Neural-network predictions for materials that may not exist (not first-principles results).

MgAl$_{3}$P$_{2}$Se$_{2}$ (space group P$\bar{4}$m2), at T = 300 K
functional: ML-r²SCAN
phonon thermal conductivity of the isotopically pure crystal: 20 W m-1 K-1

Cs$_{3}$RbPb$_{2}$Ge$_{2}$ (space group I$\bar{4}$2d)
functional: ML-r²SCAN+rVV10
mean κ$_{lat}$ at 300 K with no phonon–isotope scattering (r2SCAN phonon BTE): 0.24 W m-1 K-1

Zn$_{15}$Te$_{12}$H$_{2}$S$_{4}$ (space group P2/c), temperature: 300
functional: ML-r²SCAN+rVV10
mean κ$_{lat}$ at 300 K with no phonon–isotope scattering (r2SCAN phonon BTE): 2.5 W m-1 K-1

In$_{9}$SbP$_{2}$Se$_{12}$S$_{6}$ (space group P$\bar{1}$)
functional: ML-r²SCAN+rVV10
mean κ$_{lat}$ at 300 K with no phonon–isotope scattering (r2SCAN phonon BTE): 0.6 W m-1 K-1

LaMgBiS$_{2}$O$_{2}$ (space group P2$_{1}$/c), at T = 300 K
functional: ML-r²SCAN
phonon thermal conductivity of the isotopically pure crystal: 2.0 W m-1 K-1

In$_{3}$(B$_{12}$H$_{12}$)Cl (space group R$\bar{3}$m), at T = 300 K
functional: ML-r²SCAN
phonon thermal conductivity of the isotopically pure crystal: 0.9 W m-1 K-1

SiIn2SnP4 (space group I-42m)
functional: ML-r²SCAN
mean κ$_{lat}$ at 300 K with no phonon–isotope scattering (r2SCAN phonon BTE): 12 W m-1 K-1

ZnHgH$_{4}$ (space group P$\bar{6}$2c), temperature: 300
functional: ML-r²SCAN+rVV10
mean κ$_{lat}$ at 300 K with no phonon–isotope scattering (r2SCAN phonon BTE): 1.7 W m-1 K-1

Pr$_{2}$NiS$_{4}$ (space group P4$_{2}$/mbc)
functional: ML-r²SCAN
mean κ$_{lat}$ at 300 K with no phonon–isotope scattering (r2SCAN phonon BTE): 2.2 W m-1 K-1

Ba$_{4}$CrCoGe$_{4}$O$_{14}$ (space group C222), at T = 300 K
functional: ML-r²SCAN+U
phonon thermal conductivity of the isotopically pure crystal: 1.8 W m-1 K-1

ZnBeSe$_{2}$ (space group R3m), temperature: 300
functional: ML-r²SCAN
mean κ$_{lat}$ at 300 K with no phonon–isotope scattering (r2SCAN phonon BTE): 26 W m-1 K-1

LuScS$_{2}$Cl$_{2}$ (space group Pmm2), at T = 300 K
functional: ML-r²SCAN+rVV10
phonon thermal conductivity of the isotopically pure crystal: 5 W m-1 K-1